Machine-learning estimates for materials that may not exist (not simulated directly).

Calculations on the Sn (100)–1L SnO interface with ML-r2SCAN+rVV10 yield an unrelaxed work of separation W_sep of 0.36 J m⁻².